Machine-learning estimates, not calculations

estimated r2SCAN+rVV10 run on film of hexagonal NbSe₂(0001) on cubic Pb(111) finished: work of separation = 0.9 J/m²
estimated r2SCAN+rVV10 run on film of hexagonal MoP(0001) on tetragonal LaOF(100) (remark: this method failed a lab check: work of separation) finished: work of separation = 1.4 J/m²
estimated r2SCAN+rVV10 run on film of cubic Rh(111) on rhombohedral PdCoO₂(01-15) finished: work of separation = 3 J/m²
estimated r2SCAN+rVV10 run on Fe(110) coating on Al-terminated AlB₂(0001) (aluminium diboride type) (remark: this method has passed no lab check, and failed one on pairs that react) finished: work of separation = 4.4 J/m²
estimated r2SCAN+rVV10 run on film of tetragonal V₃S(110) on cubic Na₃OCl(100) (remark: this method failed a lab check: work of separation) finished: work of separation = 1.8 J/m²
estimated r2SCAN+rVV10 run on Pm-3m YZn(111) on P63/mmc Pt2Si3(0001) finished: work of separation = 3.2 J/m²
estimated r2SCAN+rVV10 run on film of monoclinic TaSe₃(10-1) on rhombohedral Sr₂NI(0001) (remark: this method failed a lab check: work of separation) finished: work of separation = 0.2 J/m²
estimated r2SCAN+rVV10 run on I4/mcm Pt3Ge(211) on P42/mnm MgF2(101) (remark: this method failed a lab check: work of separation) finished: work of separation = 0.5 J/m²
estimated r2SCAN+rVV10 run on Fd-3m YPt2(110) on Cmce BaSiN2(010) (remark: this method failed a lab check: work of separation) finished: work of separation = 1.6 J/m²
estimated r2SCAN+rVV10 run on film of orthorhombic Y₄C₅(010) on orthorhombic TaIrTe₄(001) finished: work of separation = 1.3 J/m²
estimated r2SCAN+rVV10 run on film of hexagonal Hf(0001) on orthorhombic RbO(011) (remark: this method failed a lab check: work of separation) finished: work of separation = 0.5 J/m²
estimated r2SCAN+rVV10 run on film of cubic Ag(111) on cubic NiSi₂(110) finished: work of separation = 2 J/m²